Estimated by a model fitted to DFT

Crystal  Symmetry  System  Functional  Result
HfO2  Pca21  1NN complex of Y substituting for Hf with a single N interstitial  surrogate HSE06  binding energy (positive if they attract) (between neutral defects) 2.33 eV
wurtzite GaN  -  F at a site normally held by N and the Cl_i defect on neighbouring sites  estimated HSE06  fixed-charge binding energy for F_N(+2) + Cl_i(-1) → F_N–Cl_i(+1) 2.69 eV
zinc-blende GaAs  F-43m  nearest-neighbor pair of a Ga vacancy and As at a Ga site  ML-predicted HSE06  fixed-charge binding energy for As_Ga(+2) + v_Ga(-2) → As_Ga–v_Ga(0) 1.36 eV
hexagonal BN  -  Be on the B sublattice and Na substituting for B on neighbouring sites  ML-predicted HSE06  fixed-charge binding energy (q = +1) 2.05 eV
MgO  Fm-3m  single As atom replacing Mg and one Ti atom in place of a host Mg atom side by side  ML-HSE06  defect-pair binding energy for As_Mg(+1) + Ti_Mg(+1) → As_Mg–Ti_Mg(+2) -0.03 eV
TiO2  -  Au(i) carrying total charge -1, anatase  ML-estimated r2SCAN  activation energy for migration 1.02 eV
4H-SiC  -  nearest-neighbor pair of a Na_i interstitial and Ba on the C site  estimated HSE06  binding energy with pair and constituents neutral 2.44 eV
α-quartz SiO2  -  Hf on Si's site next to Sb on Si's site  ML-estimated HSE06  energy gain upon Hf_Si(0) + Sb_Si(-1) → Hf_Si–Sb_Si(-1) 0.54 eV
ZrN  -  Pt on the N site paired with a N vacancy, rock-salt  ML-predicted r2SCAN  migration barrier 3.71 eV
theta-Al2O3  -  complex of a Mg_Al substitution and an extra, interstitial Cr atom  estimated HSE06  charge-neutral pair binding energy 5.2 eV
LiTaO3  R3c  Be migration by the interstitial mechanism, rhombohedral, charge +2  estimated r2SCAN  kinetic barrier to long-range diffusion 1.05 eV
Sc2O3  Ia-3  interstitial S diffusion, bixbyite, charge 0  ML-r2SCAN  rate-limiting migration barrier 1.43 eV
TiSi2  -  Zn(Si) diffusing via V(Si), C54  surrogate r2SCAN  migration barrier 1.07 eV
cuprite Cu2O  -  N at an interstitial site in the first coordination shell of Mn occupying one Cu site  surrogate HSE06  complex binding energy with E_F at the conduction band's bottom 0.84 eV
rhombohedral LaAlO3  -  As substituting for O next to a Ge atom occupying an Al site  surrogate HSE06  stabilization energy of the pair in As_O(0) + Ge_Al(+1) → As_O–Ge_Al(+1) 0.33 eV
InGaZnO4  P2/m  interstitial Na beside a vacancy on the In site, an ordered alloy  surrogate HSE06  binding energy (positive if they attract) (v_In(-3) + Na_i(+1) → v_In–Na_i(-2)) 2.59 eV